Read every value below as a machine-learned estimate of what the stated method would give, not as a calculation or measurement. Some random noise has been added.

With the ML-estimated r²SCAN+rVV10 functional, the film-substrate work of separation (including relaxation, with the impurity remaining on the surface where it is more stable) for an interface holding chlorine at a dose of 3.1e14 cm^-2 between Co(0001) and tetragonal zirconia-structured HfO2(001) (remark: this method failed a lab check: a work of adhesion's change between two substrates) works out to 0.2 J m⁻².
The ML-estimated r²SCAN+rVV10 result for the work of adhesion (energy per area to part the interface into relaxed surfaces, leaving the impurity where the energy is lower) of Ag(111) on Si-terminated V3Si(111) with chlorine at 10.6 atoms per nm² trapped beneath the film (remark: this method has passed no lab check, and failed one on pairs that react) is about 0.62 J m⁻².
For the work of separation for Bi(0001) in contact with Mo-terminated MoB2(0001) across an interface containing 12.7 sulfur atoms per square nanometre (remark: this method has passed no lab check, and failed one on pairs that react), the ML-estimated r²SCAN+rVV10 value is 0.4 J m⁻².
For reference, the ML-estimated r²SCAN+rVV10 relaxed work of separation (cost per unit area of detaching the film, with the impurity on the more favourable face) for the Ir(111)-on-GaN(10-10) interface carrying hydrogen at a dose of 2.0e14 cm^-2 (remark: this method failed its lab check) is about 1.83 J m⁻².
